# Properties predicted by machine learning for materials that may not exist (not first-principles results)

At the ML-r²SCAN+rVV10 with HSE06 band edges level, substitutional Ba on the Ge site in CdGeTe2 (space group P3m1) (defect formation energy minimized over growth conditions) (remark: further charges may be stable) shows a formation energy for E_F in the middle of the band gap of 0.80 eV. At the ML-r²SCAN with HSE06 band edges level, Ba on Cs's site in Cs2Cu3PdF12 (space group R-3m) (in the growth that favours it most) (remark: further charges may be stable) shows a formation energy for E_F in the middle of the band gap of 0.25 eV.